Crystal  Space group  Functional  Remark  Predicted band gap [eV]
SmMg3Zr5Ge6  Cmcm, orthorhombic  ML-r²SCAN  4f levels left out  0.00
CsRb3Cu2S2  Pm, monoclinic  ML-r2SCAN+rVV10  -  1.19
Li2PH  I4mm, tetragonal  ML-r²SCAN  -  1.69
Li4AlO2  I-42d, tetragonal  ML-r²SCAN  -  0.00
Y22In18FeCu7  Pmm2, orthorhombic  ML-r²SCAN  -  0.00
Ti16Si31P  C2, monoclinic  ML-r²SCAN  -  0.00
Al3Pd4Ga4  Immm, orthorhombic  ML-r²SCAN  -  0.00
CsNiPaS3  P21/m, monoclinic  ML-r2SCAN+rVV10  -  0.21
CaPd4Al2  P42/mnm, tetragonal  ML-r²SCAN  -  0.00
Sn5Bi4Pt2Se7  Cm, monoclinic  ML-r2SCAN+rVV10  -  0.00
MnHfTeO6  Pna21  ML-r2SCAN+U+rVV10  -  2.14
ZrSn  Pnma, orthorhombic  ML-r²SCAN  -  0.00
BaVSbO6  P-31c  ML-r²SCAN  -  1.95
SrTe12H10O  P1  ML-r2SCAN+rVV10  -  0.81
Ca3Cs2Al4  C2/m, monoclinic  ML-r²SCAN  -  0.00
Y11ScFe2Cu5  Immm, orthorhombic  ML-r²SCAN  -  0.00
Sc4Nb2GeSb2S6  Cmcm, orthorhombic  ML-r2SCAN+rVV10  -  0.00
Ba8Ga2Pb2IN4  P4mm, tetragonal  ML-r2SCAN+rVV10  -  0.00
Sc2CrSi2  C2/m  ML-r²SCAN  -  0.00
Be27PoS26  R3m, rhombohedral  ML-r²SCAN  -  2.39
CaPd9Hg2  I4/mmm, tetragonal  ML-r²SCAN  -  0.00
Pd2Se3  P2/m, monoclinic  ML-r²SCAN  -  0.00
K2UO2S2  C2/m, monoclinic  ML-TASK  -  1.90
BiW4S8  P63mc  ML-r²SCAN  -  0.00